Output of a DFT surrogate.

When Te0.65Se0.15Sb0.14Ga0.06 glass is calculated with ML-r2SCAN+D3 (remark: a learned potential made the glass), the energy of formation is -0.04 eV atom⁻¹.

When amorphous Si29Ga7Ge6Se58 is calculated with ML-r2SCAN+D3 (remark: a learned potential made the glass), the energy of formation is -0.34 eV atom⁻¹.

We ran ML-r2SCAN+D3 on S0.44Ge0.3Sb0.26 glass (remark: a learned potential made the glass) and found that its energy of formation is -0.12 eV atom⁻¹.

When scandium magnesium oxynitride glass (Sc0.92Mg0.08O0.956N0.336) is calculated with ML-r2SCAN meta-GGA (remark: a learned potential made the glass), the energy of formation is -2.83 eV atom⁻¹.

When amorphous Nb₂O₅–La₂O₃–SiO₂ (38.1 mol% Nb₂O₅, 38.9 mol% La₂O₃, 23 mol% SiO₂) is calculated with ML-r2SCAN meta-GGA (remark: a learned potential made the glass), the energy of formation is -3.18 eV atom⁻¹.

We ran ML-r2SCAN meta-GGA on Si0.51Sr0.27Ti0.22O1.73 glass (remark: a learned potential made the glass) and found that its energy of formation is -3.11 eV atom⁻¹.

When Se0.4Te0.35Ge0.25 glass is calculated with ML-r2SCAN+D3 (remark: a learned potential made the glass), the energy of formation is -0.06 eV atom⁻¹.

We ran ML-r2SCAN meta-GGA on amorphous Sb75Mg19La6 oxynitride with 21% N (remark: a learned potential made the glass) and found that its energy of formation is -1.68 eV atom⁻¹.

We ran ML-r2SCAN meta-GGA on strontium silicon oxynitride glass (Sr0.5Si0.5O1.147N0.235) (remark: a learned potential made the glass) and found that its energy of formation is -2.82 eV atom⁻¹.

We ran ML-r2SCAN meta-GGA on amorphous Al68Ta32 oxide (remark: a learned potential made the glass) and found that its energy of formation is -3.05 eV atom⁻¹.

We ran ML-r2SCAN meta-GGA on amorphous Pt78Ta22 oxynitride with 38% N (remark: a learned potential made the glass) and found that its energy of formation is -1.37 eV atom⁻¹.

We ran ML-r2SCAN+D3 on S0.45Se0.31As0.24 glass (remark: a learned potential made the glass) and found that its energy of formation is 0.02 eV atom⁻¹.